crystal, symmetry, system, functional, remark, ε(0/-1) − Ev [eV]
YBS3O12, C2/c, Be on the B site, ML-r²SCAN with HSE06 band edges, further charges may be stable, 1.9